Output of a DFT surrogate for materials that may not exist (not simulated directly)

YPtPb (P-62m), (120) surface by ML-RPBE => adsorption energy of atomic oxygen at the GGA-RPBE level -1.19 eV